# Estimates from a network trained on simulations for possibly hypothetical materials

ML-r2SCAN shifted to the HSE06 gap gives H2 Ni6 O13 Si3 (space group P1̄, No. 2) a η_max of an ideal 0.5 μm thick solar cell (direct transitions only) of 0 %.

ML-r2SCAN+rVV10 shifted to the HSE06 gap gives Cu3 Na1 S2 (space group Fd3̄m, No. 227) a η_max of an ideal 0.5 μm thick solar cell (direct transitions only) of 9 %.

ML-r2SCAN shifted to the HSE06 gap predicts that SiB2PbNO8 (space group C2/c) has a η_max of an ideal 0.5 μm thick solar cell (direct transitions only) of 0 %.

ML-r2SCAN shifted to the HSE06 gap + spin-orbit coupling gives Bi6 Ra9 S15 Te6 Zn2 (space group R3̄m, No. 166) a η_max of an ideal 0.5 μm thick solar cell (direct transitions only) of 18 %.

ML-r2SCAN+rVV10 shifted to the HSE06 gap gives BaLi2SiO4 (space group I222) a η_max of an ideal 0.5 μm thick solar cell (direct transitions only) of 0 %.

ML-r2SCAN+rVV10 shifted to the HSE06 gap predicts that In4 Mn1 S8 Zn1 (space group Cm, No. 8) has a η_max of an ideal 0.5 μm thick solar cell (direct transitions only) of 15 %.

ML-r2SCAN shifted to the HSE06 gap gives Cd1 La2 S4 (space group I4̄2d, No. 122) a η_max of an ideal 0.5 μm thick solar cell (direct transitions only) of 4 %.

ML-r2SCAN shifted to the HSE06 gap gives Li4 P2 S6 (space group C2/m, No. 12) a η_max of an ideal 0.5 μm thick solar cell (direct transitions only) of 0 %.

ML-r2SCAN shifted to the HSE06 gap gives RbTh(NO3)2 (space group C2/c) a η_max of an ideal 0.5 μm thick solar cell (direct transitions only) of 0 %.

ML-r2SCAN shifted to the HSE06 gap gives Nd1 O7 Se2 Sn2 (space group P3̄1m, No. 162) a η_max of an ideal 0.5 μm thick solar cell (direct transitions only) of 3 %.

ML-r2SCAN shifted to the HSE06 gap gives Cs1 Li1 O3 Pu1 (space group P2₁/m, No. 11) a η_max of an ideal 0.5 μm thick solar cell (direct transitions only) of 7 %.

ML-r2SCAN shifted to the HSE06 gap predicts that In2 N1 O6 Ru1 S2 Y3 (space group I4̄, No. 82) has a η_max of an ideal 0.5 μm thick solar cell (direct transitions only) of 20 %.

ML-r2SCAN+U shifted to the HSE06 gap predicts that IrMnF6 (space group R-3) has a η_max of an ideal 0.5 μm thick solar cell (direct transitions only) of 20 %.

ML-r2SCAN+rVV10 shifted to the HSE06 gap gives Ag1 Br1 H19 N3 O1 Si15 (space group P1̄, No. 2) a η_max of an ideal 0.5 μm thick solar cell (direct transitions only) of 3 %.

ML-r2SCAN shifted to the HSE06 gap + spin-orbit coupling predicts that Br1 Fr2 I1 (space group P3m1, No. 156) has a η_max of an ideal 0.5 μm thick solar cell (direct transitions only) of 0 %.

ML-r2SCAN+U shifted to the HSE06 gap predicts that Co2 Cr1 K2 O13 Pb1 V2 (space group C2/m, No. 12) has a η_max of an ideal 0.5 μm thick solar cell (direct transitions only) of 11 %.

ML-r2SCAN shifted to the HSE06 gap predicts that Pu2H4Se (space group R-3m) has a η_max of an ideal 0.5 μm thick solar cell (direct transitions only) of 12 %.

ML-r2SCAN+rVV10 shifted to the HSE06 gap predicts that Br2 Ge6 H20 N2 O2 (space group P6₂22, No. 180) has a η_max of an ideal 0.5 μm thick solar cell (direct transitions only) of 0 %.

ML-r2SCAN+rVV10 shifted to the HSE06 gap predicts that C3 Cs6 N2 O1 (space group C2/c, No. 15) has a η_max of an ideal 0.5 μm thick solar cell (direct transitions only) of 10 %.

ML-r2SCAN+rVV10 shifted to the HSE06 gap gives MgZrSe3 (space group Pnma) a η_max of an ideal 0.5 μm thick solar cell (direct transitions only) of 23 %.

ML-r2SCAN+U shifted to the HSE06 gap gives Ag2 F8 Ni1 (space group P3̄m1, No. 164) a η_max of an ideal 0.5 μm thick solar cell (direct transitions only) of 18 %.

ML-r2SCAN+rVV10 shifted to the HSE06 gap predicts that C₁₅H₁₁IOS₂ (space group P1̄, No. 2) has a η_max of an ideal 0.5 μm thick solar cell (direct transitions only) of 3 %.

ML-r2SCAN+rVV10 shifted to the HSE06 gap gives Cd1 Li2 Si1 Te4 (space group I4̄, No. 82) a η_max of an ideal 0.5 μm thick solar cell (direct transitions only) of 7 %.

ML-r2SCAN+U shifted to the HSE06 gap predicts that Be3 Mg2 O8 (space group P1̄, No. 2) has a η_max of an ideal 0.5 μm thick solar cell (direct transitions only) of 0 %.